# Values estimated by a neural network for real and hypothetical materials

Calculations on a (010)-oriented surface of monoclinic NiP₄Si₃ in Cm with ML-r²SCAN+rVV10 yield an E_surf of 1.20 J/m^2.
Calculations on tetragonal CsSiTe₂ in I4̄2m with ML-DFT-HSE06 yield an estimated band gap E_g of 2.37 eV.
With ML-DFT-r2SCAN, we obtain for a neutral Co monovacancy (V_Co) in tetragonal Co₃TaTi₂ in P4/mmm (Co-rich limit) a ΔE_f of 1.84 eV.
Calculations on Sr6Mg5In in Cmmm with ML-DFT-r2SCAN yield a shear elastic modulus of 14.3 GPa.
Calculations on orthorhombic AlGa₂In₂RhZr₇ in Immm with ML-DFT-r2SCAN yield an estimated band gap E_g of 0.00 eV.
With ML-r²SCAN+rVV10, we obtain for a film of cubic InP(110) on γ-Bi₂MoO₆(100) (remark: this method failed a lab check) an ideal work of separation (W_sep) of 0.79 J/m^2.
Calculations on cubic CsO₃Pa in Pm3̄m with ML-DD-RSH-CAM with spin-orbit coupling yield an estimated band gap E_g of 5.84 eV.
With ML-r²SCAN with HSE06 band edges, we obtain for GaAs(100) covered by Nb₃Pb (remark: this method failed a lab check) a φ_Bn of 0.65 eV.
Calculations on a (101̄)-oriented surface of monoclinic As₄Ca₃Ga₂ in C2/c (from the bulk band edges) with ML-DFT-r2SCAN yield an IP of 3.74 eV.
With ML-r²SCAN+rVV10 with HSE06 band edges, we obtain for hexagonal HfTe₂(0001) with a zircon-type HfSiO₄(100) overlayer a valence-band offset (HfSiO₄ minus HfTe₂) of -3.99 eV.
Calculations on amorphous 62.3La₂O₃-24.6HfO₂-7.9Al₂O₃-5.3P₂O₅ (mol%) with ML-r²SCAN+rVV10 (remark: a learned potential made the glass) yield a ΔE_f of -3.65 eV per atom.
Calculations on orthorhombic InLa₃S₆ in Pnnm with ML-r²SCAN+rVV10, without spin-orbit coupling, over all directions yield an average electron effective mass of 0.58 mₑ.